Task: estimate the ML-r²SCAN result for Na6CuF8 (I4/mmm).
Answer: hole mass 21 m_e

Q: What does ML-r²SCAN give for NbZr in contact with amorphous hafnium silicate, with 7 interfacial O atoms per nm² (remark: a learned potential made the glass; this method failed a lab check)?
A: The effective work function is 4.0 eV.

Q: What does ML-r2SCAN+U give for Mg2Cd4Ge3O12 (P-421m)?
A: The shear modulus is 38 GPa.

Task: estimate the ML model of a learned potential result for a-Si0.12As0.36Te0.47Se0.05.
Answer: density 4.8 g/cm³